ML-DFT (r2SCAN) gives SrGaYO4 (space group C2) an estimated dE_g/d ln V of -4.7 eV.

ML-DFT (r2SCAN) predicts that PaNiAg4 (space group F-43m) has an ε″ (interband, 2 eV) of 20.

ML-r2SCAN+U shifted to the HSE06 gap gives MnFe2TeO8 (space group Cmmm) a zero-frequency electronic refractive index of 2.4.

ML-r2SCAN+rVV10 predicts that the Pt3Sn(111)/LiAlO2(100) interface has an equilibrium interfacial distance d0 of 2.5 Å.